Estimates for ideal, clean interfaces

formula & functional & remark & work of separation [J/m²] \\
\hline
Ba (110) in contact with SrMoO4 (112) & ML-r2SCAN+rVV10 & this method failed a lab check: a work of adhesion's change between two substrates & 0.98 \\
Fm-3m VN (100) on top of C2 Ni5Ge3 (100) & ML-r2SCAN+rVV10 & - & 2.45 \\